GePdSe in No. 198 / ML-r²SCAN+rVV10 / mean linear thermal expansion at 300 K: 9.1 ppm/K
Co-Au-Ca compound CoAu₂Ca in No. 139 / ML-DFT (r2SCAN) / plasma frequency: 3.73 eV
iron protactinium strontium oxide FePaSr₂O₆ in No. 2 / ML-r²SCAN+U / energy of formation: -3.18 eV per atom
rhombohedral BaGeF₆(101̄0)/t-HfO₂(001) / ML-r²SCAN+rVV10 (remark: this method failed a lab check) / work of separation: 0.69 J/m²
zinc tin sulfide Zn₅SnS₆ in No. 12 / ML-r²SCAN+rVV10 / estimated band gap: 1.45 eV
NbO₅Sb in No. 14 / ML-DFT (r2SCAN) / bulk modulus: 145 GPa
lithium zirconium oxide Li₂ZrO₃ in No. 15, (101)-oriented surface, from the bulk band edges / ML-DFT (r2SCAN) / ionization potential: 6.13 eV
Zr-Nb-Sn compound Zr₂NbSn in No. 123, (100)-oriented surface / ML-DFT (r2SCAN) / surface energy: 1.86 J/m²
GeTe₂Ti₂ in No. 165 / ML-DFT (r2SCAN) / shear modulus: 17.5 GPa
Ca₂GeO₄ in No. 227, (100)-oriented surface / ML-RPBE / adsorption energy of H by RPBE: -0.08 eV
Rh in Cu at 650 K / ML-DFT (r2SCAN) / free energy of segregation to grain boundaries: -0.13 eV
Ba₃C₃O₃Si₄ in No. 191, (101̄3)-oriented surface / ML-DFT (r2SCAN) / work function: 2.45 eV